## Ba2InSnPd4 (C2/m)
ML-r2SCAN results
spectral width of the hyperbolic regime: 0.005 eV